Surrogate-model predictions

With ML-r2SCAN+rVV10, we obtain for Cr3C(010) with a ZrNi3(10-10) overlayer a work per unit area to separate the interface into two free surfaces of 5.5 J m⁻².
Calculations on Cr(110) deposited on Si3N4(0001) (α-silicon nitride type) with ML-r2SCAN+rVV10 (remark: this method failed its lab check) yield a reversible work per unit area to separate the interface into two free surfaces of 3.2 J m⁻².